Approximate values: calculated results with some random noise added.

The approximate HSE06 data give the (2+/0) thermodynamic transition level below the conduction band edge for a S_O-S_O pair in zinc oxide (ZnO) as about 1.5 eV.
For Al on Hf's site next to Ta on Hf's site in HfO2 (Pca21) (remark: some electrons of Al_Hf–Ta_Hf(-4) may be the host's own; Al_Hf–Ta_Hf(-4) may not be converged; some electrons of Al_Hf–Ta_Hf(-5) may be the host's own; Al_Hf–Ta_Hf(-5) may not be converged), the approximate HSE06 (4-/5-) thermodynamic transition level below the conduction band edge is -0.02 eV.
In approximate HSE06, the (0/-) thermodynamic transition level below the conduction band edge associated with Sc on Ga's site next to a vacancy of N in wurtzite GaN (P63mc) is 0.62 eV.
The approximate HSE06 number for the (-/3-) thermodynamic transition level below the conduction band edge of an O_i-Ge_Al pair in alpha-Al2O3 (No. 167) is about 2.0 eV.
The (+/0) thermodynamic transition level below the conduction band edge obtained with approximate HSE06 for a N_O-F_O pair in monoclinic Ga2O3 is 2.41 eV.
Method: approximate HSE06; property: (+/-) thermodynamic transition level below the conduction band edge; structure: a V_O-Sn_Ga pair in β-Ga2O3 (remark: at or just beyond a band edge in HSE06); value: about 0.1 eV.
The value we adopt for the approximate HSE06 (+/0) thermodynamic transition level below the conduction band edge of an Al_Hf center in ordered Hf0.5Zr0.5O2 (No. 7, atomically ordered alloy) (remark: the host may rearrange around Al_Hf(+1)) is about 5.04 eV.
The approximate HSE06 number for the (+/0) thermodynamic transition level below the conduction band edge of an Y_Zr center in monoclinic ZrO2 (No. 14) (remark: the host may rearrange around Y_Zr(+1)) is about 5.10 eV.
For an Y_La-N_O pair in A-type La2O3 (remark: the host may rearrange around N_O–Y_La(+2)), the approximate HSE06 (2+/0) thermodynamic transition level below the conduction band edge is about 3.45 eV.
Note on a H_i-Zr_Al pair in alpha-Al2O3 (No. 167): (0/-) thermodynamic transition level below the conduction band edge with approximate HSE06 is 1.6 eV.
Density functional theory with approximate HSE06 puts the (+/0) thermodynamic transition level below the conduction band edge for a V_O-F_O pair in magnesium oxide (MgO) (remark: at or just beyond a band edge in HSE06) at -0.05 eV.
The value we adopt for the approximate HSE06 (0/-) thermodynamic transition level below the conduction band edge of a C_B-Be_B pair in h-BN is 0.76 eV.
The short answer is that the approximate HSE06 (+/0) thermodynamic transition level below the conduction band edge for a Si_Hf-Si_Hf pair in ordered Hf0.5Zr0.5O2 (No. 7, atomically ordered alloy) is 4.2 eV.
